Machine-learning estimates, not calculations

| Compound | Theory | Remark | Ideal work of separation (W<sub>sep</sub>) [J m-2] |
|---|---|---|---|
| I41md TaAs(103) on P63/mmc YSF(10-10) | ML-estimated r2SCAN+rVV10 | this method failed a lab check: work of separation | 0.4 |
| Pm-3m HoRh(110)/R-3c Al<sub>2</sub>O<sub>3</sub>(0001) interface | ML-estimated r2SCAN+rVV10 | this method failed a lab check: work of separation | 2.1 |
| I4/mmm VNi3(101) on Im-3m V(110) | ML-estimated r2SCAN+rVV10 | - | 5.3 |
| P6<sub>3</sub>/mmc WSe<sub>2</sub>(0001)/I4<sub>1</sub>/amd ScPO<sub>4</sub>(100) interface | ML-estimated r2SCAN+rVV10 | - | 0.3 |
| R-3m B<sub>6</sub>O(01-12)/P2<sub>1</sub>/c Bi<sub>2</sub>O<sub>3</sub>(010) interface | ML-estimated r2SCAN+rVV10 | - | 1.2 |
| Cmcm LaRh(010)/Pm-3m Ni<sub>3</sub>Si(110) interface | ML-estimated r2SCAN+rVV10 | - | 3 |
| R-3m CdCl<sub>2</sub>(0001)/P3<sub>1</sub>21 AlAsO<sub>4</sub>(0001) interface | ML-estimated r2SCAN+rVV10 | - | 0.3 |
| P63/mmc La(0001) on Pm-3m TmIn3(100) | ML-estimated r2SCAN+rVV10 | - | 2.3 |
| Cmcm ScGe<sub>2</sub>(010)/Pm-3m BaNbO<sub>3</sub>(100) interface | ML-estimated r2SCAN+rVV10 | - | 1.9 |
| P4/nmm SnO(001)/Fm-3m LaN(100) interface | ML-estimated r2SCAN+rVV10 | - | 0.7 |
| P6/mmm YbSi<sub>2</sub>(11-20)/Pm-3m PdCu<sub>3</sub>(100) interface | ML-estimated r2SCAN+rVV10 | - | 2.9 |
| Pm-3m PdCu<sub>3</sub>(100)/Cmcm CrB(010) interface | ML-estimated r2SCAN+rVV10 | - | 3.7 |